monolayer SnSe2 on Cu(100); ML-r²SCAN+rVV10 with HSE06 band edges (remark: this method failed a lab check); electron barrier height: 0.14 eV
CdGeS2 (space group P-3m1); ML-HSE06+D3; estimated bandgap: 1.03 eV
Pr2O3(0001) [P-3m1] with a BaNb4O6(100) [P4/mmm] overlayer; ML-r²SCAN+rVV10 with HSE06 band edges (remark: this method failed a lab check; 4f levels left out); electron barrier height: 1.51 eV
interface of PbTiO3 with NaNbO3, pseudomorphic on Ba0.5Pb0.5TiO3(001); an ML model of a dielectric-dependent hybrid with spin–orbit coupling (remark: this method failed a lab check); conduction band lineup (second layer measured from the first layer): -0.22 eV
ZnIn2Ag2B (space group Pnnm, orthorhombic), single B ↔ Ag site swap, charge: 0; ML-r2SCAN; energy required to interchange two atoms on nearby lattice sites: 2.56 eV
Er6Ni11Ge8B18 (space group Cmmm, orthorhombic); ML-r2SCAN (remark: 4f levels left out); estimated bandgap: 0.00 eV
ZnGa2TiN4 (space group Pmn21, orthorhombic); ML-HSE06; E_form: -0.73 eV per atom
1L SnS2 in contact with Ta(111); ML-r²SCAN+rVV10; unrelaxed work of adhesion: 8.95 J m-2
amorphous Sb31Si14Al18Te37; ML-r²SCAN+rVV10 (remark: a learned potential made the glass); ΔE_form: -0.11 eV per atom
Sc2Ag3Sb3 (space group P63/mmc, hexagonal), neutral Vac_Sb defect, Sb-rich; ML-r²SCAN+rVV10; defect formation enthalpy ΔH_f: 1.47 eV
ScMn2Pd9 (space group P4/mmm, tetragonal); ML-r2SCAN; ω_p: 4.02 eV
MoSe2 (space group R3m), Fe on Mo's site; ML-HSE06 (remark: further charges may be stable); transition level ε(0/-1) measured from the VBM: 0.53 eV